Machine-learning estimates, not calculations

Re(0001)/MoB₂(011̄2) interface; ML-estimated r2SCAN+rVV10 (remark: this method has passed no lab check, and failed one on pairs that react); W_sep: 4.27 J m-2
YP(100) [Fm3̄m]/PrAlO₃(011̄2) [R3̄c]; ML-estimated r2SCAN+rVV10 (remark: this method failed a lab check: work of separation); W_sep: 0.87 J m-2
I41md NbP(101) on Pm-3m YbHg(111); ML-estimated r2SCAN+rVV10; W_sep: 2.23 J m-2
YRh₂(111) [Fd3̄m]/InN(101̄0) [P6₃mc]; ML-estimated r2SCAN+rVV10 (remark: this method failed a lab check: work of separation); W_sep: 2.6 J m-2
C(0001) [P6₃/mmc]/BaMg₂Sb₂(0001) [P3̄m1]; ML-estimated r2SCAN+rVV10 (remark: this method failed a lab check: work of separation); W_sep: 0.29 J m-2
Rh(111)/LaScO₃(100) interface; ML-estimated r2SCAN+rVV10 (remark: this method failed a lab check: a work of adhesion's change between two substrates); W_sep: 1.64 J m-2
PbTi₃O₇(001) [P2₁/m]/MgAl₂Se₄(0001) [R3̄m]; ML-estimated r2SCAN+rVV10; W_sep: 0.4 J m-2
MgB₂(101̄1) [P6/mmm]/Mo(100) [Im3̄m]; ML-estimated r2SCAN+rVV10; W_sep: 4.04 J m-2
Nb₃Ge(110) [Pm3̄n]/BaNbO₃(110) [Pm3̄m]; ML-estimated r2SCAN+rVV10; W_sep: 2.11 J m-2
Im-3m Mo(110) on F-43m GaSb(110); ML-estimated r2SCAN+rVV10 (remark: this method failed a lab check: work of separation); W_sep: 2.62 J m-2
SrHg(100) [Pm3̄m]/TaB₂(101̄1) [P6/mmm]; ML-estimated r2SCAN+rVV10; W_sep: 1.87 J m-2
TbAs(100) [Fm3̄m]/Nb(111) [Im3̄m]; ML-estimated r2SCAN+rVV10; W_sep: 2.44 J m-2
TiSb₂(112) [I4/mcm]/DyH₂(111) [Fm3̄m]; ML-estimated r2SCAN+rVV10; W_sep: 1.71 J m-2
InNbO₄(110) [P2/c]/TeO₂(110) [P4₁2₁2]; ML-estimated r2SCAN+rVV10; W_sep: 0.98 J m-2
NiSi₂(111) [Fm3̄m]/Ru(101̄0) [P6₃/mmc]; ML-estimated r2SCAN+rVV10; W_sep: 4.05 J m-2
TiAl₃(101) [I4/mmm]/Ta₂N(101̄0) [P3̄1m]; ML-estimated r2SCAN+rVV10; W_sep: 4.13 J m-2